Machine-learning estimates, not calculations

According to ML-predicted r2SCAN+rVV10, Nb$_{2}$Se (001) on BeF$_{2}$ (10$\bar{1}$1) (remark: this method failed a lab check: work of separation) has a work of separation of 0.61 J/m². At the ML-predicted r2SCAN+rVV10 level, Im-3m Na(100) on Cmcm CrB(010) shows a work of separation of 1.25 J/m². At the ML-predicted r2SCAN+rVV10 level, NbTe$_{4}$ (100) on CrO$_{2}$ (110) shows a work of separation of 0.78 J/m². According to ML-predicted r2SCAN+rVV10, Rh (001) in contact with rock salt-type NbC (110) (remark: this method has passed no lab check, and failed one on pairs that react) has a work of separation of 5.14 J/m². At the ML-predicted r2SCAN+rVV10 level, SrSn (010) on BeF$_{2}$ (10$\bar{1}$0) (remark: this method failed a lab check: work of separation) shows a work of separation of 1.09 J/m². According to ML-predicted r2SCAN+rVV10, ZnWO$_{4}$ (010) on Ca$_{2}$Si (100) has a work of separation of 1.13 J/m². According to ML-predicted r2SCAN+rVV10, TaO$_{2}$ (100) on Pd$_{2}$B (010) has a work of separation of 1.01 J/m². According to ML-predicted r2SCAN+rVV10, Pm-3m LaSn3(110) on Fm-3m PrH2(111) has a work of separation of 1.32 J/m². According to ML-predicted r2SCAN+rVV10, Fe (110) on Pb (111) has a work of separation of 2.41 J/m². At the ML-predicted r2SCAN+rVV10 level, Pm-3m YAg(111) on P63/mmc Ti3AlC2(0001) shows a work of separation of 2.96 J/m². At the ML-predicted r2SCAN+rVV10 level, PtSn (10$\bar{1}$0) on Lu (10$\bar{1}$0) shows a work of separation of 3.35 J/m². According to ML-predicted r2SCAN+rVV10, LuS (100) on Cu$_{2}$ZnSnSe$_{4}$ (001) (remark: this method failed a lab check: work of separation) has a work of separation of 1.65 J/m². At the ML-predicted r2SCAN+rVV10 level, Pd$_{5}$B$_{2}$ (201) on CaAg (010) shows a work of separation of 2.5 J/m². At the ML-predicted r2SCAN+rVV10 level, Ni$_{2}$B (101) on Rh (111) shows a work of separation of 4.46 J/m². According to ML-predicted r2SCAN+rVV10, Ni$_{3}$B (001) on Hf (10$\bar{1}$0) has a work of separation of 6.04 J/m². At the ML-predicted r2SCAN+rVV10 level, Pm-3m SrTl(100) on Pna21 BiInO3(110) (remark: this method failed a lab check: work of separation) shows a work of separation of 1.76 J/m².